Machine-learning estimates, not calculations

Formula; Theory; Work of separation [J m-2]
hexagonal NbSi2(10-10) on a bcc Ta(100) substrate; ML-estimated r²SCAN+rVV10; 4.52
tetragonal Ti5Te4(110) on a bcc Ra(110) substrate; ML-estimated r²SCAN+rVV10; 0.79
413 MAX phase AlTi4N3(0001) on a rutile IrO2(110) substrate; ML-estimated r²SCAN+rVV10; 5.67
rhombohedral Sb2Te2Se(0001) on an antiperovskite K3AuO(100) substrate; ML-estimated r²SCAN+rVV10; 0.34